Machine-learning estimates, not calculations

Formula	System	Method	Binding energy of the complex formed via Cd_Sn(-1) + F_i(-1) → Cd_Sn–F_i(-2) [eV]
rutile SnO2	Cd_Sn-F_i pair	ML-HSE06	0.36